# Learned estimates of DFT results for known or invented materials (not simulated directly)

| Crystal | Space group | Method | Remark | Result |
|---|---|---|---|---|
| Sr4Y6Ga5As5Ir3Ru2 | I4mm | ML-r²SCAN | - | plasma frequency 2.56 eV |
| Na$_2$Li$_2$PuO$_4$ | #12 | ML-r²SCAN | - | formation energy per atom -2.37 eV atom⁻¹ |
| Ga(010) coating on rhombohedral perovskite-structured LaAlO$_3$(10$\bar{1}$0) | - | ML-r²SCAN+rVV10 | this method failed a lab check | work of separation 0.90 J/m2 |
| CaBa$_4$F$_{10}$ | #139 | ML-r²SCAN | - | electron effective mass m* 0.60 m_e |